# ML estimates for materials that may not exist (not calculations)

ZnSe(110) contacted by ScAg₄ was studied in ML-r²SCAN with HSE06 band edges (remark: this method failed a lab check), where its electron Schottky barrier equals 0.57 eV.
diamond(110) contacted by Ta₂AlC was studied in ML-r²SCAN with HSE06 band edges (remark: this method failed a lab check), where its electron Schottky barrier equals 4.43 eV.
ZnO(0001̄) contacted by Ti₄P₃ was studied in ML-r²SCAN with HSE06 band edges (remark: this method failed a lab check), where its electron Schottky barrier equals 0.10 eV.
Within ML-r²SCAN with HSE06 band edges, LaIr5 on AlGaN2(0001) (remark: this method failed a lab check) is found to have an electron Schottky barrier of 1.62 eV.
α-Ga₂O₃(0001) contacted by Ta₃Sn was studied in ML-r²SCAN with HSE06 band edges (remark: this method failed a lab check), where its electron Schottky barrier equals 0.60 eV.
Within ML-r²SCAN with HSE06 band edges, 4H-SiC(0001̄) contacted by YPb₃ (remark: this method failed a lab check) is found to have an electron Schottky barrier of 2.17 eV.
Within ML-r²SCAN with HSE06 band edges, AlGaN₂(0001) contacted by Mo₃Ge (remark: this method failed a lab check) is found to have an electron Schottky barrier of 1.65 eV.
AlP(001) contacted by TiZn₂ was studied in ML-r²SCAN with HSE06 band edges (remark: this method failed a lab check), where its electron Schottky barrier equals 0.56 eV.
Within ML-r²SCAN with HSE06 band edges, SiGe(001) contacted by LaIr₅ (remark: this method failed a lab check) is found to have an electron Schottky barrier of 0.66 eV.
Within ML-r²SCAN with HSE06 band edges, H-terminated diamond(110) contacted by LaPt₂ (remark: this method failed a lab check) is found to have an electron Schottky barrier of 4.14 eV.
Ga₂AsSb(001) contacted by ZrNi₂Si₂ was studied in ML-r²SCAN with HSE06 band edges (remark: this method failed a lab check), where its electron Schottky barrier equals 0.17 eV.
ZrH on α-Ga2O3(0001) was studied in ML-r²SCAN with HSE06 band edges (remark: this method failed a lab check), where its electron Schottky barrier equals 0.10 eV.